Estimates, from a fitted model

compound | ML-estimated E_g [eV]
AgCs3TeS9: 2.23
Bi0.65Sb1.35Se2.73S0.27: 0.97
Cu2NF: 1.70
Al0.48Ga1.46In0.045Sc0.015O3: 5.30
Ga2Si0.2As0.8Te3: 1.07
Eu7H12Cl2: 1.71
Y2(SiP2)3: 1.20
Au2W(SrSe2)6: 1.41
Na0.94K0.06Cl: 8.33
Zn2SeTe: 2.23
Na3Mg3N5W: 2.75
La0.8Y0.2H3 (space group Fm-3m): 2.07
K9MnBi13O26: 2.09
Ru2Rb4Br10O: 1.03
Ta0.96Nb0.04SbO4: 3.48
Mn0.95Zn0.05F2: 9.06